Compound	Method	Remark	Result
CdTe/Ga0.625Al0.375As on a (001) InP substrate	ML-HSE06+SOC	this method failed a lab check	conduction band offset of Al0.375Ga0.625As with respect to CdTe -0.1 eV
Ga0.375Al0.625Sb/In0.25Al0.625Ga0.125As0.375Sb0.625 on a (110) AlAs0.25Sb0.75 substrate	ML-HSE06+SOC	this method failed a lab check	conduction band offset of In0.25Al0.625Ga0.125As0.375Sb0.625 with respect to Al0.625Ga0.375Sb -0.1 eV
Ga0.8125Al0.1875Sb/Al0.375In0.625As on a (001) GaSb substrate	ML-HSE06+SOC	this method failed a lab check	conduction band offset of In0.625Al0.375As with respect to Al0.1875Ga0.8125Sb -0.6 eV
In0.1875Al0.375Ga0.4375N/Al0.9375In0.0625N on a (0001) GaN substrate	ML-HSE06+SOC	this method failed a lab check	conduction band offset of In0.0625Al0.9375N with respect to In0.1875Al0.375Ga0.4375N 1.1 eV
In0.5625Ga0.4375As/GaAs0.4375Sb0.5625 on GaSb(001)	ML-HSE06+SOC	this method failed a lab check	conduction band offset of GaAs0.4375Sb0.5625 with respect to In0.5625Ga0.4375As 0.4 eV
AlAs/Al0.6875In0.3125P on a (110) GaP substrate	ML-HSE06+SOC	this method failed a lab check	conduction band offset of In0.3125Al0.6875P with respect to AlAs 0.0 eV
Ga0.875In0.125As/GaP0.5As0.5 on a (001) GaAs substrate	ML-HSE06+SOC	this method failed a lab check	conduction band offset of GaAs0.5P0.5 with respect to In0.125Ga0.875As 0.4 eV
AlP/Al0.9375In0.0625As on a (001) GaSb substrate	ML-HSE06+SOC	this method failed a lab check	conduction band offset of In0.0625Al0.9375As with respect to AlP 0.3 eV